molybdenum containing dissolved yttrium at 850 kelvin
functional: ML-r²SCAN
grain boundary segregation free energy: -1.41 eV

Sn in Ag at 650 K
functional: ML-r²SCAN
grain boundary segregation free energy: -0.14 eV

C in Ni at 800 K
functional: ML-r²SCAN
grain boundary segregation free energy: -0.80 eV

platinum containing dissolved carbon at 650 kelvin
functional: ML-r²SCAN
grain boundary segregation free energy: -0.34 eV

cobalt containing dissolved barium at 750 kelvin
functional: ML-r²SCAN
grain boundary segregation free energy: -2.20 eV

nickel containing dissolved rhenium at 750 kelvin
functional: ML-r²SCAN
grain boundary segregation free energy: -0.16 eV

silver containing dissolved iron at 650 kelvin
functional: ML-r²SCAN
grain boundary segregation free energy: -0.10 eV

Se in Cu at 900 K
functional: ML-r²SCAN
grain boundary segregation free energy: -0.78 eV